# Output of a DFT surrogate for real and hypothetical materials

Crystal & Symmetry & Method & Elastic constant (C12) [GPa] \\
\hline
YbNiAl & P-62m & ML-r2SCAN & 60 \\